Estimates, from a fitted model

# ML-estimated elastic stiffness constant C44 [GPa]; ML-estimated formation enthalpy [eV/atom]; ML-estimated shear modulus [GPa]
ordered Cs0.5Rb0.5Cl is 5.6 -2.27 8.5
Tl2InI3Cl2 is 7.8 -0.87 7.3
Al5Cd8 is 17.5 0.02 19.7
Be3Al2(SiO4)3 is 107 -3.24 112